{"compound": "TiMnBa2O6", "space_group": "Fm-3m", "method": "ML-r2SCAN+U", "remark": "without LO-TO splitting", "maximum zone-center phonon frequency (no LO-TO splitting) [cm^-1]": 706}
{"compound": "gallium niobate", "space_group": "I-4", "method": "ML-r2SCAN+rVV10", "remark": "without LO-TO splitting", "maximum zone-center phonon frequency (no LO-TO splitting) [cm^-1]": 964}
{"compound": "melt-quenched amorphous Ge43Te38S19 (at.%)", "method": "ML-r2SCAN with HSE06's shift", "remark": "a learned potential made the glass; this method failed a lab check", "estimated Tauc gap [eV]": 0.55}
{"compound": "melt-quenched amorphous (B2O3)0.643(SiO2)0.261(La2O3)0.096", "method": "ML-r2SCAN+rVV10", "remark": "a learned potential made the glass", "formation energy E_f [eV per atom]": -2.76}
{"compound": "MnCe2RaS5", "space_group": "I4/mcm", "method": "ML-r²SCAN", "remark": "without LO-TO splitting", "maximum zone-center phonon frequency (no LO-TO splitting) [cm^-1]": 372}
{"compound": "Fe (110) (Im-3m) covered by Rh2P (110) (Fm-3m)", "method": "ML-r2SCAN+rVV10", "remark": "this method failed a lab check", "ideal work of separation [J/m^2]": 4.43}
{"compound": "AlMnEr", "space_group": "Imma", "system": "(103) surface", "method": "ML-r²SCAN", "vacuum work function [eV]": 3.64}
{"compound": "Cd2HgMg3Sb12", "space_group": "C2", "system": "(40-1) surface", "method": "ML-r2SCAN+rVV10", "E_surf [J/m^2]": 0.50}